Machine-learning estimates, not calculations

* Li2S(110) covered by AlF3(11-20): estimated r2SCAN+rVV10 W_sep 0.97 J/m^2
* Mg(0001) covered by V3Ge(110): estimated r2SCAN+rVV10 W_sep 2.33 J/m^2
* InTaO4(110) covered by Fe(110): estimated r2SCAN+rVV10 (remark: this method failed a lab check: work of separation) W_sep 1.84 J/m^2
* LaGaO3(100) covered by InGaP2(100) [zincblende (110)]: estimated r2SCAN+rVV10 W_sep 1.43 J/m^2
* HfSi(001) covered by YAg(110): estimated r2SCAN+rVV10 W_sep 2.33 J/m^2
* hexagonal CdS(10-10) covered by InSb(100): estimated r2SCAN+rVV10 W_sep 0.64 J/m^2
* P6/mmm La10Si8O3(10-10) on Fd-3m HfMo2(111): estimated r2SCAN+rVV10 W_sep 3.31 J/m^2
* BAs(110) covered by NiMnSb(110): estimated r2SCAN+rVV10 (remark: this method failed a lab check: work of separation) W_sep 1.62 J/m^2
* Pnma Ru2Si(001) on P4/mmm TiAl(110): estimated r2SCAN+rVV10 W_sep 4.12 J/m^2
* I41/amd YVO4(100) on Pmn21 Cu3AsS4(010): estimated r2SCAN+rVV10 W_sep 0.72 J/m^2
* Al3Sc(111) bonded to Nb2C(01−11): estimated r2SCAN+rVV10 (remark: this method has passed no lab check, and failed one on pairs that react) W_sep 3.07 J/m^2
* Sn(100) covered by MoP(0001): estimated r2SCAN+rVV10 W_sep 4.01 J/m^2
* SrS(100) covered by BAs(100): estimated r2SCAN+rVV10 W_sep 0.37 J/m^2
* Au(100) covered by YPd3(111): estimated r2SCAN+rVV10 W_sep 2.93 J/m^2
* Ba4As2O(001) covered by HfSi(110): estimated r2SCAN+rVV10 (remark: this method failed a lab check: work of separation) W_sep 1.32 J/m^2
* InGaZnO4(11-20) covered by Fe(110): estimated r2SCAN+rVV10 (remark: this method failed a lab check: work of separation) W_sep 2.12 J/m^2
* Y6WO12(10-11) covered by Cu2GeS3(010): estimated r2SCAN+rVV10 W_sep 1.12 J/m^2
* YGe(111) covered by CuAl2(101): estimated r2SCAN+rVV10 W_sep 1.97 J/m^2
* Pm-3m VIr3(110) on Im-3m Cr(110): estimated r2SCAN+rVV10 W_sep 5.54 J/m^2
* Ti(0001) covered by LaBi(100): estimated r2SCAN+rVV10 W_sep 2.07 J/m^2
* rhombohedral Al2O3(01-12) covered by Te2O5(001): estimated r2SCAN+rVV10 W_sep 1.49 J/m^2
* LuPd(100) covered by Ti5Se4(100): estimated r2SCAN+rVV10 W_sep 1.54 J/m^2
* Os(0001) bonded to Ti-terminated Ti2AlC(0001): estimated r2SCAN+rVV10 (remark: this method has passed no lab check, and failed one on pairs that react) W_sep 5.77 J/m^2
* KLaTe2(0001) covered by BaS3(100): estimated r2SCAN+rVV10 W_sep 0.28 J/m^2